Estimates, from a fitted model

Columns: ML-estimated volume per atom [Å³]; ML-estimated formation enthalpy [eV/atom]
AuSi 17.62 -0.05
ZrTe<sub>6</sub>Br<sub>6</sub> 34.1 -0.65
GdMnS0.24O2.76 12.93 -2.9
RbKMoS<sub>4</sub> 29.1 -1.0
CaIH<sub>4</sub>BrO<sub>6</sub> 12.99 -1.1
CeHPb3O6 16.04 -1.8
CdAg<sub>2</sub> 17.93 -0.06
K<sub>6</sub>V<sub>2</sub>H<sub>2</sub>O<sub>9</sub> 16.19 -2.1
NdEr<sub>4</sub>FeMo<sub>6</sub>O<sub>27</sub> 14.45 -2.6
Nb<sub>6</sub>Co<sub>3</sub>O<sub>11</sub> 11.48 -2.3
Y<sub>3</sub>Al<sub>3</sub>In<sub>2</sub>O<sub>12</sub> 11.84 -3.3
Sr<sub>2</sub>LiCCl<sub>3</sub>N<sub>2</sub> 19.27 -1.7
K<sub>2</sub>LiInF<sub>6</sub> 13.95 -3.0
Ca<sub>2</sub>NbFeO<sub>6</sub> 11.67 -2.9
Ag4CeP3 18.74 -0.43
Na4SmAlO5 13.79 -2.6
La<sub>3</sub>Ga<sub>4</sub>Br 24.6 -1.0
Cu<sub>3</sub>As<sub>4</sub>H<sub>2</sub>Ba<sub>2</sub>O<sub>16</sub> 12.93 -1.7
NdSO<sub>4</sub>F 12.97 -2.8
K<sub>2</sub>Sn<sub>3</sub>As<sub>3</sub> 29.8 -0.40
Mn<sub>3</sub>MgO<sub>7</sub> [R-3] 10.58 -2.1
Co3Al9FeSi5 13.82 -0.38
CaSi2Pt2 17.10 -0.9
H10C4NCl0.6Br0.4F2 9.66 -0.47